Estimated by a model fitted to DFT

rutile SnO2, La occupying one Sn site adjacent to Na at a site normally held by Sn by surrogate HSE06 (remark: shallow levels aren't counted) => thermodynamic charge transition level (0/-1) from the valence band 1.15 eV
α-quartz SiO2, V_Si defect and Be substituting for Si on neighbouring sites by ML-estimated HSE06 (remark: shallow levels aren't counted) => -1/-2 charge-state transition energy above the VBM 3.6 eV
m-HfO2, Cu interstitial immediately neighbouring the Cu_i defect by ML-HSE06 => binding energy of the complex formed via Cu_i(-1) + Cu_i(-1) → Cu_i–Cu_i(-2) 0.46 eV
germanium, Ti_Ge-V_Ge pair [+1] by surrogate HSE06 => migration barrier 1.5 eV
rhombohedral LaAlO3 (space group R-3c), Ag_La-V_Al pair by ML-predicted HSE06 => reaction energy gain for Ag_La(-2) + v_Al(-3) → Ag_La–v_Al(-5) -0.66 eV
monoclinic ZrO2, single S atom replacing O directly beside the Nb-on-Zr substitution by estimated HSE06 => binding energy at E_F = the conduction band's bottom 0.45 eV
rutile GeO2, Mg_Ge substitutional defect paired with B at a site normally held by Ge at nearest-neighbour distance by ML-predicted HSE06 (remark: shallow levels aren't counted) => thermodynamic charge transition level (-1/-2) from the valence band 1.45 eV
ZB GaAs, F atom at an interstitial site beside Cu substituting for Ga by ML-estimated HSE06 => fixed-charge binding energy for Cu_Ga(-1) + F_i(-1) → Cu_Ga–F_i(-2) -0.06 eV
zirconium silicate (ZrSiO4) (space group I41/amd, tetragonal), magnesium at the silicon position next to vanadium at an interstitial site by ML-HSE06 (remark: shallow levels aren't counted) => acceptor ionization energy (0/-1) 4.56 eV
β-Ga2O3, Ge on Ga's site next to interstitial Co by estimated HSE06 (remark: shallow levels aren't counted) => +3/+2 ionization level above the VBM 2.09 eV
α-Al2O3, substitutional Si on the O site adjacent to a single Fe atom replacing Al by surrogate HSE06 => pair binding energy (Fe_Al(0) + Si_O(0) → Fe_Al–Si_O(0)) 1.59 eV
bixbyite Y2O3, first-neighbour pair formed by one Li atom in place of a host Y atom and a single Ca atom replacing Y by ML-estimated HSE06 (remark: shallow levels aren't counted) => transition level above valence band (0/-1) 1.07 eV
zircon-type HfSiO4, first-neighbour pair formed by a single Ge atom replacing Hf and substitutional Ga on the Hf site by estimated HSE06 (remark: shallow levels aren't counted) => energy of the -3/-5 transition below the conduction band bottom 0.13 eV
zinc-blende GaP, Se occupying one P site next to Sn on the Ga sublattice by ML-HSE06 => binding energy in the neutral charge state 0.06 eV
bixbyite In2O3 (space group Ia-3), Mn on the In site paired with Si substituting for In by ML-estimated HSE06 => binding energy of the pair in charge state +3 -0.06 eV
2H-WSe2 (space group P63/mmc), N on Se's site next to Re on W's site by ML-estimated HSE06 => binding energy (positive if they attract) (Fermi level at the conduction band's bottom) 0.02 eV
rutile TiO2, complex of sodium on the titanium site and a C_i interstitial by ML-estimated HSE06 (remark: shallow levels aren't counted) => +3/+1 level, VBM-referenced 0.61 eV
Si2N2O (space group Cmc21), Ge on Si's site next to interstitial F by ML-HSE06 => binding energy (positive if they attract) (Fermi level at the valence band's top) 0.17 eV
Hf0.5Zr0.5O2 in hafnia's polar orthorhombic form, with Hf and Zr in alternate (001) planes, 1NN complex of a single Sc atom replacing Hf with the O_i defect by surrogate HSE06 (remark: shallow levels aren't counted) => transition level above valence band (+1/-1) 1.23 eV
CuAu-type InGaAs2, Si_Ga-Ti_In pair, an ordered alloy by ML-HSE06 => binding energy (positive if they attract) (Fermi level at the conduction band's bottom) -0.29 eV
cubic InP (space group F-43m), Y at an In site beside C substituting for P by ML-HSE06 => binding energy at E_F = the valence band's top 0.15 eV
rock-salt TiN, Mn on the N site paired with a N vacancy by ML-r2SCAN => long-range migration barrier 3.64 eV
Si (space group Fd-3m), Ta migration by the vacancy mechanism, diamond-cubic, on Si's site, paired with a vacancy of Si, charge -1 by ML-HSE06 => long-range migration barrier 2.34 eV
wurtzite AlN (space group P63mc), Ti-on-Al substitution next to a single Na interstitial by ML-estimated HSE06 => binding energy for all-neutral constituents 1.79 eV